Compound	Space group	System	Functional	Remark	Result
monoclinic SrNb2O6 (strontium metaniobate)	P2_1/c, monoclinic	Te(i)	an ML model of the study of a defect (r2SCAN, against HSE06's band edges)	further charges may be stable	defect formation energy (DFE) with EF at the center of the band gap, under defect-favoring growth conditions 1.3 eV
cubic BAs (boron monoarsenide)	F-43m, cubic	H(i), in the growth environment that most promotes this defect	ML-r2SCAN with HSE06 band edges	further charges may be stable	formation energy with the Fermi level at midgap 3.1 eV
rhombohedral Sc6WO12	R-3, rhombohedral	O(i), in the growth environment that most promotes this defect	ML-r2SCAN with HSE06 band edges	further charges may be stable	formation energy with the Fermi level at midgap 2.2 eV
cubic FeB (iron monoboride)	P2_13, cubic	H(i)	an ML model of the study of a defect (r2SCAN, against HSE06's band edges)	further charges may be stable	defect formation energy (DFE) with EF at the center of the band gap, under defect-favoring growth conditions 2.1 eV
orthorhombic SrHfSnS4	Pnma, orthorhombic	V(S), in the growth environment that most promotes this defect	ML-r2SCAN+rVV10 with HSE06 band edges	further charges may be stable	formation energy with the Fermi level at midgap 1.6 eV
orthorhombic Ba3GeO	Pnma, orthorhombic	Ba(i), in the growth environment that most promotes this defect	ML-r2SCAN with HSE06 band edges	further charges may be stable	formation energy with the Fermi level at midgap 3.5 eV
orthorhombic Cd4OS3	Pmn2_1, orthorhombic	Cl(S), in the growth environment that most promotes this defect	ML-r2SCAN with HSE06 band edges	further charges may be stable	formation energy with the Fermi level at midgap -0.7 eV
monoclinic FeTaO4 (iron orthotantalate)	Cm, monoclinic	Ti(Ta)	an ML model of the study of a defect (r2SCAN, against HSE06's band edges)	further charges may be stable	defect formation energy (DFE) with EF at the center of the band gap, under defect-favoring growth conditions 0.4 eV
celsian-type BaAl2Ge2O8	-	In(Ge), in the growth environment that most promotes this defect	ML-r2SCAN with HSE06 band edges	further charges may be stable	formation energy with the Fermi level at midgap 1.9 eV
trigonal Ba3BeNb2O9	P-3m1, trigonal	Eu(Ba), in the growth environment that most promotes this defect	ML-r2SCAN with HSE06 band edges	further charges may be stable	formation energy with the Fermi level at midgap -0.3 eV
rhombohedral TeSe2	R-3m, rhombohedral	Sb(Se), in the growth environment that most promotes this defect	ML-r2SCAN+rVV10 with HSE06 band edges	further charges may be stable	formation energy with the Fermi level at midgap 0.9 eV
tetragonal Mn2BiTe	I4/mmm, tetragonal	vanadium atom occupying a Mn lattice site	an ML model of the study of a defect (r2SCAN+rVV10, against HSE06's band edges)	further charges may be stable	defect formation energy (DFE) with EF at the center of the band gap, under defect-favoring growth conditions 0.8 eV
monoclinic InSiS3	C2/m, monoclinic	F(S), in the growth environment that most promotes this defect	ML-r2SCAN+rVV10 with HSE06 band edges	further charges may be stable	formation energy with the Fermi level at midgap 0.5 eV
monoclinic Ag2Al2Te3S	C2, monoclinic	Sn(Al), in the growth environment that most promotes this defect	ML-r2SCAN+rVV10 with HSE06 band edges	further charges may be stable	formation energy with the Fermi level at midgap 0.8 eV
orthorhombic Rb2Li14Pb3O14	Immm, orthorhombic	Nd(Li), in the growth environment that most promotes this defect	ML-r2SCAN with HSE06 band edges	further charges may be stable	formation energy with the Fermi level at midgap 2.3 eV
tetragonal Ag2ZnSnS4 (AZTS)	I-4, tetragonal	As(S), in the growth environment that most promotes this defect	ML-r2SCAN with HSE06 band edges	further charges may be stable	formation energy with the Fermi level at midgap 1.4 eV